ML-DFT-r2SCAN gives Ti4GaGeN2 (P-6m2) (remark: probably metallic, and in good metals electrons carry most of the heat) a minimum lattice thermal conductivity of 1.63 W/(m K). ML-r²SCAN+rVV10 predicts that Li₄Cd₃Ga (P4̄m2, No. 115) (remark: probably metallic, and in good metals electrons carry most of the heat) has a minimum lattice thermal conductivity of 0.677 W/(m K). ML-DFT-r2SCAN predicts that ScGa₃O₆ (P1, No. 1) has a minimum lattice thermal conductivity of 1.70 W/(m K). ML-DFT-r2SCAN predicts that La2RhCuZn4 (Amm2) (remark: probably metallic, and in good metals electrons carry most of the heat) has a minimum lattice thermal conductivity of 0.579 W/(m K). ML-DFT-r2SCAN predicts that Nb₂GeC₄N₂ (P2/c, No. 13) (remark: probably metallic, and in good metals electrons carry most of the heat) has a minimum lattice thermal conductivity of 1.33 W/(m K). ML-r²SCAN+rVV10 gives Rb₂Bi₄S₇ (P1̄, No. 2) a minimum lattice thermal conductivity of 0.356 W/(m K). ML-DFT-r2SCAN gives K₂MgInF₇ (Imma, No. 74) a minimum lattice thermal conductivity of 0.99 W/(m K). ML-r²SCAN+U gives RaLa₂Ga₂O₇ (I4mm, No. 107) a minimum lattice thermal conductivity of 1.16 W/(m K). ML-DFT-r2SCAN gives Ba4Ni3C5 (C2/m) (remark: probably metallic, and in good metals electrons carry most of the heat) a minimum lattice thermal conductivity of 0.591 W/(m K). ML-r²SCAN+U predicts that Rb3Cu2O5 (Cmcm) has a minimum lattice thermal conductivity of 0.516 W/(m K). ML-DFT-r2SCAN gives Ga2MnN3 (Cmc21) (remark: probably metallic, and in good metals electrons carry most of the heat) a minimum lattice thermal conductivity of 1.55 W/(m K). ML-DFT-r2SCAN gives AgTm₂S₄ (R3̄m, No. 166) (remark: probably metallic, and in good metals electrons carry most of the heat) a minimum lattice thermal conductivity of 0.474 W/(m K).